Crystal  Space group  Case  Theory  Remark  Result
potassium(110)/yttrium orthosilicate (−111) (X2 oxyorthosilicate type)  -  -  ML-r2SCAN+rVV10 with HSE06 band edges  -  Schottky barrier height for electrons 1.7 eV
NiOSe3Ti2(10-10) slab  P63/mmc, hexagonal  -  an ML model of the study of adsorption in HSE06+D4 (starting from r2SCAN's structures)  -  hydrogen adsorption energy E_ads at the HSE06-D4 level -0.5 eV
MnSi2(100) slab  I4/mmm, tetragonal  -  an ML model of the study of adsorption in HSE06+D4 (starting from r2SCAN's structures)  -  E_ads of CO (HSE06+D4) -1.6 eV
(Al2O3)0.295(La2O3)0.286(Lu2O3)0.205(HfO2)0.214 glass  -  -  ML-r2SCAN+rVV10  a learned potential made the glass  energy of formation -3.6 eV/atom
Mg3O2Se  Immm, orthorhombic  T/K = 300  ML-DFT-r2SCAN  -  κL (isotopically pure) 9 W/(m·K)
CsBH4  F-43m  -  ML-DFT-r2SCAN  -  electronic dielectric constant 2.3
InLaO8V2  P-3m1, trigonal  -  ML-r2SCAN+U  -  me* 4 m0
lead(110) [Fm-3m] grown on titanium dioxide (100) [P42/mnm]  -  -  ML-r2SCAN+rVV10  this method failed a lab check  W_sep 0.5 J m⁻²
BaCuS3Sc  Cmcm, orthorhombic  Pt substitutional on Cu (Pt(Cu)), growth conditions giving the lowest defect formation energy  ML-r2SCAN with HSE06 band edges  further charges may be stable  energy of defect formation with the Fermi level at the gap centre 1.2 eV
C4H8N2CdO4Ge2  P-1, triclinic  -  ML-r2SCAN+rVV10  -  estimated bandgap 4.2 eV
Na2O7SrU2  I4/mmm, tetragonal  -  ML-r2SCAN+U  -  formation energy -3.1 eV/atom
film of a-Sr0.5Ta0.5O1.5N0.17 on 1L molybdenum disulfide  -  -  ML-r2SCAN with hybrid band edges  a learned potential made the glass; this method failed a lab check  conduction band discontinuity ΔEc (positive if higher in Sr0.5Ta0.5O1.5N0.17) 3.0 eV